Rough figures, taken from calculations and perturbed at random

approximate DFT (r2SCAN) gives vacancy-assisted diffusion of substitutional germanium on zirconium sites in monoclinic ZrO2 (net charge -4) a ΔEm ([0 0 1] direction) of 2.57 eV.
approximate hybrid DFT (HSE06) predicts that migration of the carbon interstitial in bixbyite In2O3 (net charge +4) has an Em (3D) of 2.03 eV.
approximate DFT (r2SCAN) gives migration of the carbon interstitial in α-quartz GeO2 (net charge 0) a ΔEm ([0 0 1] direction) of 2.39 eV.
approximate DFT (r2SCAN) gives In migration by the interstitial mechanism in WSe2 (P63/mmc) (bulk 2H, charge +1) (remark: r2SCAN's barrier changed by -0.24 eV from the smaller supercell to the larger, so it may not be converged in the cell's size) an Em in the (0 0 1) plane of 0.99 eV.
approximate hybrid DFT (HSE06) gives vacancy-assisted diffusion of substitutional gallium on zinc sites in ZnTe (singly negative) an Em (3D) of 1.82 eV.
approximate DFT (r2SCAN) gives migration of the zirconium interstitial in anatase TiO2 (net charge +4) an Em (3D) of 1.91 eV.
approximate DFT (r2SCAN) gives migration of the titanium interstitial in 4H-SiC (doubly positive, unpaired electrons: 2) an Em in the (0 0 1) plane of 2.84 eV.
approximate DFT (r2SCAN) gives migration of the bromine interstitial in ZnO (singly positive) (remark: In r2SCAN a form with the displaced host atom further from the guest, or the host further rearranged, lies up to 0.2 eV below the lowest compact form) an Em in the (0 0 1) plane of 0.78 eV.
approximate hybrid DFT (HSE06) predicts that K migration by the interstitial mechanism in Si (Fd-3m) (diamond-cubic, charge +1) has an Em (3D) of 1.51 eV.
approximate DFT (r2SCAN) predicts that migration of the nickel interstitial in GaN (doubly positive, unpaired electrons: 2) has an Em in the (0 0 1) plane of 1.47 eV.
approximate DFT (r2SCAN) predicts that migration of the gallium interstitial in corundum Al2O3 (singly positive) has an Em (3D) of 1.91 eV.
approximate DFT (r2SCAN) predicts that migration of the tin interstitial in GaAs (net charge 0) (remark: The lowest form's or the saddle's largest moves, in the smaller cell and then in HSE06, add up to over 0.8 Å, so HSE06's value is less sure) has an Em (3D) of 0.75 eV.
approximate DFT (r2SCAN) predicts that vacancy-assisted diffusion of substitutional nickel on calcium sites in fluorite-type CaF2 (doubly negative, unpaired electrons: 2) has an Em (3D) of 1.29 eV.
approximate DFT (r2SCAN) predicts that Be migration by the interstitial mechanism in Y3Al5O12 (Ia-3d) (garnet, charge +2) has an Em (3D) of 0.86 eV.
approximate DFT (r2SCAN) predicts that migration of the germanium interstitial in zincblende BAs (net charge 0) has an Em (3D) of 1.93 eV.
approximate DFT (r2SCAN) predicts that Ge migration by the vacancy mechanism in Ru (P63/mmc) (hcp, on Ru's site, paired with a vacancy of Ru) has an Em (3D) of 1.86 eV.
approximate DFT (r2SCAN) predicts that migration of the platinum interstitial in ordered crystalline InGaZnO4 (doubly positive) has a ΔEm ([0 1 0] direction) of 2.08 eV.
approximate hybrid DFT (HSE06) gives Ni migration by the interstitial mechanism in ZnS (F-43m) (zinc-blende, charge 0) an Em (3D) of 0.3 eV.
approximate hybrid DFT (HSE06) gives vacancy-assisted diffusion of substitutional titanium on zinc sites in ZnSe (net charge 0) an Em (3D) of 1.14 eV.